In place of calculations or measurements, all entries below give a machine-learned model's estimate of what the named method would yield. Some random noise has been added.

Evaluating the relaxed interfacial work of separation for caesium chloride-structured ruthenium monosilicide (110) coated with indium(101), with an amount of O equivalent to 1.09 ML at the boundary (remark: this method has passed no lab check, and failed one on pairs that react) with estimated r²SCAN+rVV10 gives about 1.10 J m⁻².
The predicted work of separation (relaxed separated slabs minus the joined interface, per unit area, with the impurity on its preferred side) for the nickel(001)/X2 oxyorthosilicate-structured yttrium orthosilicate (-111) stack with 0.15 ML of Zr between the layers (remark: not checked against measurements), using estimated r2SCAN meta-GGA, is 1.9 J m⁻².
Note that the estimated r2SCAN meta-GGA relaxed work of adhesion for the silver(111)/matlockite-structured lanthanum oxybromide (001) boundary decorated with 8.2 atoms/nm² of Ti (remark: not checked against measurements) is 0.5 J m⁻².
Next is the tantalum(110)/rhombohedral trifluoride-structured aluminum fluoride (10-10) interface after the addition of a sheet density of 5.8e14 S atoms per cm² (remark: not checked against measurements), where estimated r2SCAN meta-GGA puts the work of separation (relaxed, with the impurity staying on whichever surface gives the lower energy) at 0.0 J m⁻².
In estimated r²SCAN+rVV10, the separation energy per unit area (after relaxation, impurity kept on the side that minimizes the energy) associated with a film of magnesium(0001) on W-terminated tungsten carbide-structured tungsten carbide (0001) with F at a coverage of 0.29 ML at the interface (remark: this method has passed no lab check, and failed one on pairs that react) is about 2.46 J m⁻².
The estimated r2SCAN meta-GGA prediction for the relaxed work of separation of an interface holding C at 1/4 monolayer coverage between gold(111) and rock salt-structured strontium oxide (001) (remark: not checked against measurements) is 1.3 J m⁻².
For rock salt-structured titanium nitride (110) covered first with 12.4 atoms/nm² of B and then with palladium(111) (remark: not checked against measurements), estimated r2SCAN meta-GGA gives the separation energy per unit area (after relaxation, impurity kept on the side that minimizes the energy) as 3.59 J m⁻².
We report the estimated r²SCAN+rVV10 relaxed adhesion energy (work per area to split the interface, minimized over which surface keeps the impurity) for an interface holding 9.6e14 O atoms per square centimetre between platinum(001) and orthorhombic perovskite-structured strontium hafnate (001) (remark: this method failed a lab check: a work of adhesion's change between two substrates) as 1.17 J m⁻².
Applied to a film of thallium(0001) on CrB-structured niobium monoboride (111) with 0.50 ML of N at the interface (remark: not checked against measurements), estimated r2SCAN meta-GGA gives the relaxed separation work as about 0.8 J m⁻².
With exchange and correlation described by estimated r²SCAN+rVV10, the work of separation (relaxed, with the impurity staying on whichever surface gives the lower energy) for an overlayer of rhodium(111) on orthorhombic perovskite-structured strontium hafnate (001) with 1.1e15 atoms/cm² of Mn at the buried interface (remark: this method failed a lab check: a work of adhesion's change between two substrates) is 2.3 J m⁻².
This section concerns aluminum(111) on C49-structured hafnium disilicide (111) with N at 7.0 atoms per nm² where the two meet (remark: this method has passed no lab check, and failed one on pairs that react), whose relaxed separation work in estimated r²SCAN+rVV10 is 1.4 J m⁻².
Question: For a film of gold(001) on indium oxide (110) (bixbyite type) with a sheet density of 1.1e15 H atoms per cm² at the interface (remark: not checked against measurements), what is the work of separation in estimated r2SCAN meta-GGA? Answer: about 0.4 J m⁻².
Turning to hafnium oxide (-111) (baddeleyite type) covered first with Zr at 6.9 atoms per nm² and then with ruthenium(0001) (remark: not checked against measurements), the estimated r2SCAN meta-GGA relaxed interfacial work of separation amounts to 1.4 J m⁻².
The film-substrate work of separation (including relaxation, with the impurity remaining on the surface where it is more stable) obtained with estimated r2SCAN meta-GGA for an overlayer of platinum(111) on alumina(11-20) (corundum type) with 0.55 ML of Cl at the buried interface (remark: not checked against measurements) is about 0.08 J m⁻².
What does estimated r²SCAN+rVV10 give for the relaxed work of adhesion of tantalum nitride (11-20) (ε-TaN type) covered first with a sheet density of 1.1e15 F atoms per cm² and then with molybdenum(110) (remark: this method has passed no lab check, and failed one on pairs that react)? 0.5 J m⁻².
If estimated r2SCAN meta-GGA is used for a layer of titanium aluminide (101) on a substrate of zirconia(210) (polar orthorhombic hafnia type) with a sheet density of 1.3e15 N atoms per cm² sandwiched between them (remark: not checked against measurements), the resulting work of separation is about 1.78 J m⁻².
